Surrogate-model predictions

cubic V3Si (111)/L12 ScRh3 (111)
functional: surrogate r2SCAN+rVV10
work of separation: 4.53 J/m²

cubic RuSi (110)/anti-Ruddlesden-Popper Na4OI2 (001)
functional: surrogate r2SCAN+rVV10
work of separation: 0.4 J/m²

Fm-3m ScS(100) on C2/m Sb2AsS2(20-1)
functional: surrogate r2SCAN+rVV10
remark: this method failed a lab check: work of separation
work of separation: 0.56 J/m²

hexagonal Re (0001)/cubic SrMg (100)
functional: surrogate r2SCAN+rVV10
work of separation: 2.54 J/m²

hexagonal Ho (0001)/monoclinic AlNbO4 (110)
functional: surrogate r2SCAN+rVV10
remark: this method failed a lab check: work of separation
work of separation: 2.33 J/m²

NaCl-type NaI (100)/rhombohedral SnSb2Te4 (0001)
functional: surrogate r2SCAN+rVV10
work of separation: 0.19 J/m²

antifluorite-type Li2O (110)/Cr (110) interface
functional: surrogate r2SCAN+rVV10
remark: this method failed a lab check: a work of adhesion's change between two substrates
work of separation: 1.71 J/m²

hexagonal NbSi2 (10-10)/orthorhombic AuSn4 (110)
functional: surrogate r2SCAN+rVV10
work of separation: 2.08 J/m²

hexagonal Zr (10-10)/cubic antiperovskite Sr3BiN (110)
functional: surrogate r2SCAN+rVV10
remark: this method failed a lab check: work of separation
work of separation: 1.2 J/m²

Nb-terminated 211 MAX-type Nb2AlC (0001)/Ir (111) interface
functional: surrogate r2SCAN+rVV10
remark: this method has passed no lab check, and failed one on pairs that react
work of separation: 6.22 J/m²

FeSi-type PdGa (100)/rhombohedral SrZrN2 (10-14)
functional: surrogate r2SCAN+rVV10
remark: this method failed a lab check: work of separation
work of separation: 1.55 J/m²

orthorhombic SrSn (111)/body-centered cubic W (111)
functional: surrogate r2SCAN+rVV10
work of separation: 2.21 J/m²